CuAl/Si(001) metal-semiconductor junction, with segregated B
functional: ML-r2SCAN with HSE06 band edges
remark: this method failed a lab check
electron barrier height: 0.62 eV

Zr3Si2/AlP(001) metal-semiconductor junction
functional: ML-r2SCAN with HSE06 band edges
remark: this method failed a lab check
electron barrier height: 0.49 eV

SnP3 on 6H-SiC(0001)
functional: ML-r2SCAN with HSE06 band edges
remark: this method failed a lab check
electron barrier height: 0.36 eV

Zr2Ag on H-terminated diamond(001)
functional: ML-r2SCAN with HSE06 band edges
remark: this method failed a lab check
electron barrier height: 4.53 eV